(001)-oriented MoO2 surface in P212121, #19, from the bulk band edges / ML-HSE06 / ionization potential (IP): 6.2 eV
(110)-oriented SnInNbO5 surface in C2/c, #15, from the bulk band edges / ML-HSE06 / ionization potential (IP): 5.6 eV
ZnSbO2Cl in P21/m, (10-1) surface, from the bulk band edges / ML-HSE06 / ionization potential (IP): 6.9 eV
(010)-oriented ZnAl2As2Se surface in Cmc21, #36, from the bulk band edges / ML-r2SCAN+rVV10 / ionization potential (IP): 5.6 eV
(101)-oriented AlIn3CuSiAs5S10 surface in C2221, #20, from the bulk band edges / ML-r2SCAN / ionization potential (IP): 5.7 eV
AgIn2SbSe2 in I-4m2, (112) surface, from the bulk band edges / ML-r2SCAN+rVV10 / ionization potential (IP): 5.0 eV
(101)-oriented Ca3Fe2O6 surface in I4/mmm, #139, from the bulk band edges / ML-r2SCAN+U / ionization potential (IP): 4.8 eV
(011)-oriented TlAg31S16 surface in Imm2, #44, from the bulk band edges / ML-r2SCAN / ionization potential (IP): 5.6 eV
CaCdZn2O4 in I-42m, (001) surface, from the bulk band edges / ML-HSE06 / ionization potential (IP): 6.1 eV
Nd7S6Cl9 in P2/c, (100) surface, from the bulk band edges / ML-HSE06 (remark: 4f levels left out) / ionization potential (IP): 6.0 eV
(10-1)-oriented C8H9Cl2NO4 surface in P-1, #2, from the bulk band edges / ML-HSE06 / ionization potential (IP): 6.3 eV
(10-14)-oriented In3AsSe3 surface in R3m, #160, from the bulk band edges / ML-r2SCAN / ionization potential (IP): 5.7 eV
ZrVGeAsO8 in P-1, (231) surface, from the bulk band edges / ML-HSE06 / ionization potential (IP): 8.0 eV
(010)-oriented TeSe2 surface in P-1, #2, from the bulk band edges / ML-r2SCAN+rVV10 / ionization potential (IP): 5.2 eV
(010)-oriented Ca2Ga2O5 surface in Ima2, #46, from the bulk band edges / ML-r2SCAN / ionization potential (IP): 6.5 eV
(101)-oriented CaPS3 surface in P42/mnm, #136, from the bulk band edges / ML-HSE06 / ionization potential (IP): 6.5 eV
SiO(SO4) in Pnma, #62, (101)-oriented surface, from the bulk band edges / ML-HSE06 / ionization potential (IP): 10.9 eV
(110)-oriented ZnInAlGeN4 surface in I-4, #82, from the bulk band edges / ML-r2SCAN / ionization potential (IP): 5.9 eV
(001)-oriented BaV(PO4)2 surface in C2/m, #12, from the bulk band edges / ML-r2SCAN+U / ionization potential (IP): 3.8 eV
(113)-oriented BaZrN2 surface in P4/nmm, #129, from the bulk band edges / ML-HSE06 / ionization potential (IP): 3.1 eV
(331)-oriented LiV2O5 surface in Cmcm, #63, from the bulk band edges / ML-r2SCAN / ionization potential (IP): 5.5 eV
(100)-oriented BaCu2SnTe4 surface in Ama2, #40, from the bulk band edges / ML-r2SCAN / ionization potential (IP): 3.8 eV
(11-2)-oriented AgBi3O2(PO4)2 surface in P1, #1, from the bulk band edges / ML-r2SCAN / ionization potential (IP): 6.0 eV
Mn7V5O16 in P-1, (010) surface, from the bulk band edges / ML-HSE06 / ionization potential (IP): 4.7 eV
(110)-oriented ZnAlCrSe4 surface in Imma, #74, from the bulk band edges / ML-HSE06 / ionization potential (IP): 6.2 eV
BiScSe3 in Pnma, (100) surface, from the bulk band edges / ML-r2SCAN+rVV10 / ionization potential (IP): 5.6 eV
(110)-oriented Na4WSe4S surface in P4/nmm, #129, from the bulk band edges / ML-HSE06 / ionization potential (IP): 5.0 eV
(114)-oriented MgHgCd2S4 surface in I-42m, #121, from the bulk band edges / ML-HSE06 / ionization potential (IP): 6.7 eV
MgBeSe2 in Cm, (010) surface, from the bulk band edges / ML-r2SCAN+rVV10 / ionization potential (IP): 6.1 eV
(22-3)-oriented Cu2Hf2O5 surface in C2/m, #12, from the bulk band edges / ML-HSE06 / ionization potential (IP): 6.0 eV
(001)-oriented RbN2 surface in C2/m, #12, from the bulk band edges / ML-HSE06 / ionization potential (IP): 3.0 eV
(110)-oriented GeSe2 surface in P21/c, #14, from the bulk band edges / ML-r2SCAN+rVV10 / ionization potential (IP): 6.0 eV